crystal, symmetry, system, theory, remark, (0/+1) defect level above the top of the valence band [eV]
YAgTe2, Pnma, Y_Ag, ML-HSE06, further charges may be stable, 1.38
CdAlSbS, R3m, Ga on Al's site, ML-DD-RSH-CAM, further charges may be stable, 0.01
Cd2Ge2As3P, C2, Ca on Cd's site, ML-r2SCAN+rVV10 with HSE06 band edges, further charges may be stable, 0.01
Sr7GeN6, Pbcn, Nd_Sr, ML-HSE06, further charges may be stable; 4f levels left out, 2.18
Ba2MgWO6, Fm-3m, H_i, ML-r2SCAN with HSE06 band edges, further charges may be stable, 3.66
ordered Cd0.75Mg0.25Te, I-42m, Te_Cd, ML-HSE06, further charges may be stable, 0.56
C20H24N6NiO4, P-1, Si_C, ML-HSE06, further charges may be stable, 0.55
Mg2SnGeN4, Pmn21, Sb on Sn's site, ML-HSE06, further charges may be stable, 2.63
CuSbS3, R-3, Mg on Cu's site, ML-r2SCAN+rVV10 with HSE06 band edges, further charges may be stable, 0.81
V2O5, Pmmn, Mo_V, ML-r2SCAN+rVV10 with HSE06 band edges, further charges may be stable, 2.60
Mg2HgSe3, Cc, Al_Mg, ML-HSE06, further charges may be stable, 2.19
Ba2Y2O5, Ima2, Y_Ba, ML-HSE06, further charges may be stable, 3.96
CaBi6V4O20, P-1, Pm_Ca, ML-HSE06, further charges may be stable; 4f levels left out, 3.07
ordered Mg0.8Cd0.2S, Cmc21, F_S, ML-HSE06, further charges may be stable, 3.04
BiGeC2NH8S4, P21, Bi vacancy, ML-DD-RSH-CAM, further charges may be stable, 1.38
SrSi7As10, P1, V_As, ML-DD-RSH-CAM, further charges may be stable, 0.59
ZnO, P63mc, In_Zn, ML-HSE06, further charges may be stable, 2.46
SrCuSb2O5, P-1, H_O, ML-DD-RSH-CAM, further charges may be stable, 2.22
CsOH·3H2O, P21/c, Ba_Cs, ML-r2SCAN+rVV10 with HSE06 band edges, further charges may be stable, 6.30
K3NbSe4, Pnma, N_Nb, ML-r2SCAN+rVV10 with HSE06 band edges, further charges may be stable, 0.67
Cd2Nb2O7, Cmc21, V_Cd, ML-HSE06, further charges may be stable, 1.15
LaSbO4, C2/c, O_i, ML-r2SCAN with HSE06 band edges, further charges may be stable, 1.36
NdCuS2, P21/c, Mg_Cu, ML-HSE06, further charges may be stable; 4f levels left out, 2.10
Si, Fd-3m, P_Si, ML-HSE06, further charges may be stable, 1.11